the SrSnO3–KNbxSb1−xO3 (x = 0.75) heterointerface, (001) orientation, at the in-plane lattice constant of NaNbO3 was studied in an ML model of a dielectric-dependent hybrid + spin-orbit coupling (remark: this method failed a lab check), where its VBO (SrSnO3 relative to KNb0.75Sb0.25O3) equals -0.31 eV.
the BaxPb1−xHfO3 (x = 0.5)–LaLuO3 heterointerface, (001) orientation, at the in-plane lattice constant of BaZr0.5Sn0.5O3 was studied in an ML model of a dielectric-dependent hybrid + spin-orbit coupling (remark: this method failed a lab check), where its VBO (Ba0.5Pb0.5HfO3 relative to LaLuO3) equals -0.04 eV.
Within an ML model of a dielectric-dependent hybrid + spin-orbit coupling, the LaxY1−xScO3 (x = 0.5)–SrZrxHf1−xO3 (x = 0.5) heterointerface, (001) orientation, at the in-plane lattice constant of KTa0.25Nb0.75O3 (remark: this method failed a lab check) is found to have a VBO (La0.5Y0.5ScO3 relative to SrZr0.5Hf0.5O3) of 0.53 eV.
SrSnO3/LaAl0.5Sc0.5O3 on BaTiO3(001) was studied in an ML model of a dielectric-dependent hybrid + spin-orbit coupling (remark: this method failed a lab check), where its VBO (SrSnO3 relative to LaAl0.5Sc0.5O3) equals -0.70 eV.
BaHf0.5Ge0.5O3/K0.5Na0.5Ta0.25Nb0.75O3 on PbHf0.75Sn0.25O3(001) was studied in an ML model of a dielectric-dependent hybrid + spin-orbit coupling (remark: this method failed a lab check), where its VBO (BaHf0.5Ge0.5O3 relative to K0.5Na0.5Ta0.25Nb0.75O3) equals -0.43 eV.
Within an ML model of a dielectric-dependent hybrid + spin-orbit coupling, β-Al1.25In0.5Ga0.25O3/β-Al0.5Ga1.5O3 on β-Al0.75In0.25GaO3(001) (remark: this method failed a lab check) is found to have a VBO (β-Al1.25In0.5Ga0.25O3 relative to β-Al0.5Ga1.5O3) of -0.12 eV.
NaNbO3/NaNb0.75Sb0.25O3 on K0.5Na0.5NbO3(001) was studied in an ML model of a dielectric-dependent hybrid + spin-orbit coupling (remark: this method failed a lab check), where its VBO (NaNbO3 relative to NaNb0.75Sb0.25O3) equals 0.19 eV.
the β-AlGaO3–β-(AlxGa1−x)2O3 (x = 0.375) heterointerface, (−201) orientation, at the in-plane lattice constant of β-Al0.25Ga1.75O3 was studied in an ML model of a dielectric-dependent hybrid + spin-orbit coupling (remark: this method failed a lab check), where its VBO (β-AlGaO3 relative to β-Al0.75Ga1.25O3) equals -0.07 eV.